1L MoTe2 on a Pd (110) electrode
functional: ML-r2SCAN+rVV10 with HSE06 band edges
remark: this method failed a lab check
n-type barrier height: 0.9 eV

Ia-3 Mg3P2(110) on P63/mcm Nb5N6(10-10)
functional: ML-r2SCAN+rVV10
remark: this method failed a lab check
separation work: 2.4 J m⁻²